Machine-learning estimates, not calculations

Compound	System	Method	Remark	Transition level below conduction band (+2/0) [eV]
hexagonal boron nitride	H_i–Se_N pair	ML-predicted HSE06	shallow levels aren't counted	4.03